Estimates for ideal, clean interfaces

According to ML-r2SCAN+rVV10, a Zn(0001)/Ag2SO4(111) stack (remark: this method failed a lab check: work of separation) has a work of separation per unit area of 1.03 J/m2.
According to ML-r2SCAN+rVV10, a LaPb3(100)/TiC(100) stack has a work of separation per unit area of 1.64 J/m2.
According to ML-r2SCAN+rVV10, a NbC(100)/Pd(110) stack has a work of separation per unit area of 2.97 J/m2.
According to ML-r2SCAN+rVV10, a VRh3(100)/K2PtS2(011) stack (remark: this method failed a lab check: work of separation) has a work of separation per unit area of 1.32 J/m2.
According to ML-r2SCAN+rVV10, a NiAl(111)/Ti5Si4(100) stack has a work of separation per unit area of 4.01 J/m2.
According to ML-r2SCAN+rVV10, a TiRu(110)/Ba2Bi2O5(011) stack (remark: this method failed a lab check: work of separation) has a work of separation per unit area of 2.32 J/m2.
According to ML-r2SCAN+rVV10, F-43m NbFeSb(110) on R-3 ZnTiO3(10-14) has a work of separation per unit area of 1.52 J/m2.
At the ML-r2SCAN+rVV10 level, a TaN(10-10) (P-62m)/YZn(100) stack shows a work of separation per unit area of 3.89 J/m2.
According to ML-r2SCAN+rVV10, a CaCrO4(100)/TbAsO4(100) stack has a work of separation per unit area of 1.39 J/m2.
At the ML-r2SCAN+rVV10 level, Ir(001) in contact with ZrSi2(001) (remark: this method has passed no lab check, and failed one on pairs that react) shows an interface separation energy of 4.87 J/m2.
According to ML-r2SCAN+rVV10, a MoGe2(101)/SiO2(110) (I-42d) stack (remark: this method failed a lab check: work of separation) has a work of separation per unit area of 1.52 J/m2.
At the ML-r2SCAN+rVV10 level, a SrZn2P2(0001)/WS2(0001) stack shows a work of separation per unit area of 0.36 J/m2.
At the ML-r2SCAN+rVV10 level, Cmcm YGe(010) on Fddd TiGe2(010) shows a work of separation per unit area of 2.14 J/m2.
According to ML-r2SCAN+rVV10, a Ta2AlC(0001)/HfS2(0001) stack (remark: this method failed a lab check: work of separation) has a work of separation per unit area of 1.98 J/m2.
According to ML-r2SCAN+rVV10, a CaS(100)/Cu2CdGeTe4(001) stack has a work of separation per unit area of 0.5 J/m2.
At the ML-r2SCAN+rVV10 level, Fd-3m NdPt2(110) on Pnma CaTiO3(010) (remark: this method failed a lab check: work of separation) shows a work of separation per unit area of 2.17 J/m2.
According to ML-r2SCAN+rVV10, a cubic PbTiO3(100)/BaO2(001) stack has a work of separation per unit area of 1.4 J/m2.
At the ML-r2SCAN+rVV10 level, a LaBi(100)/AcOBr(001) stack (remark: this method failed a lab check: work of separation) shows a work of separation per unit area of 0.2 J/m2.
At the ML-r2SCAN+rVV10 level, a FeNi(001)/Hf2Si(001) stack shows a work of separation per unit area of 3.56 J/m2.
According to ML-r2SCAN+rVV10, a cubic CdS(111)A/V2MoO8(010) stack has a work of separation per unit area of 0.54 J/m2.
According to ML-r2SCAN+rVV10, a Be(10-11)/PdTe2(0001) stack has a work of separation per unit area of 1.23 J/m2.
According to ML-r2SCAN+rVV10, an AlN(10-10)/Ag2SO4(111) stack has a work of separation per unit area of 1.71 J/m2.
According to ML-r2SCAN+rVV10, a β-Co(100)/ZrSiS(001) stack has a work of separation per unit area of 2.34 J/m2.
According to ML-r2SCAN+rVV10, an Ag2F(01-11)/MgCl2(0001) stack (remark: this method failed a lab check: work of separation) has a work of separation per unit area of 0.36 J/m2.
At the ML-r2SCAN+rVV10 level, Fd-3m C(111) on P-3m1 CaMg2As2(0001) shows a work of separation per unit area of 1.64 J/m2.
According to ML-r2SCAN+rVV10, a cubic ZnS(111)B/Ca2AsI(0001) stack has a work of separation per unit area of 0.22 J/m2.
According to ML-r2SCAN+rVV10, a SnF3(110)/KN3(001) stack has a work of separation per unit area of 0.43 J/m2.
According to ML-r2SCAN+rVV10, a TmIn3(110)/Fe3Al(110) stack has a work of separation per unit area of 2.42 J/m2.
At the ML-r2SCAN+rVV10 level, Rh(111) in contact with W-terminated WC(0001) (remark: this method has passed no lab check, and failed one on pairs that react) shows an interface separation energy of 5.76 J/m2.
At the ML-r2SCAN+rVV10 level, a Pt3Ge(211)/PdSe2(001) stack (remark: this method failed a lab check: work of separation) shows a work of separation per unit area of 1.27 J/m2.
According to ML-r2SCAN+rVV10, Fm-3m ThP(100) on Fd-3m Co3O4(100) (remark: this method failed a lab check: work of separation) has a work of separation per unit area of 4.62 J/m2.
At the ML-r2SCAN+rVV10 level, P63/mmc PtSb(10-10) on P4/mmm CuAu(110) shows a work of separation per unit area of 1.7 J/m2.